Estimates only: a machine-learned model predicted what each named method would give, and no value below is a calculation or measurement. Some random noise has been added.

For Ru on Ge's site next to interstitial Fe in diamond-cubic Ge (Fd-3m), we find the estimated hybrid DFT (HSE06) pairing energy (neutral pair from neutral constituents, isolated defects minus complex) to be 1.4 eV.
The value we adopt for the estimated hybrid DFT (HSE06) binding energy (neutral defects, energy released on pairing) of the Cr$_{i}$-Pt$_{Si}$ associate in zinc-blende Si$_{0.5}$Ge$_{0.5}$ (ordered alloy) is about 1.7 eV.
In this work, the binding energy (positive if they attract) (between neutral defects) for the yttrium-zirconium pair (Y_{Ge}–Zr_{Si}) in zinc-blende SiGe (F-43m, long-range-ordered alloy) at the estimated hybrid DFT (HSE06) level is 2.9 eV.
The entry for a bromine atom occupying a germanium lattice site paired with an antimony atom occupying a germanium lattice site (Br(Ge)–Sb(Ge)) in zinc-blende Si0.5Ge0.5 (F-43m, ordered alloy structure) records the estimated hybrid DFT (HSE06) binding energy E_b (positive means attraction) for neutral pair from neutral constituents as about 1.0 eV.
For a vacancy with four Zn on neighbouring lattice sites in elemental silicon-I after capturing a single Pd interstitial, estimated hybrid DFT (HSE06) gives the sequential binding energy (energy with which the preformed neutral cluster holds one further neutral interstitial) as 2.3 eV.
What does estimated hybrid DFT (HSE06) give for the total binding energy (energy released on assembling the neutral cluster from isolated neutral defects) of the vacancy-centred TeB2V cluster in diamond cubic silicon? about 4.8 eV.
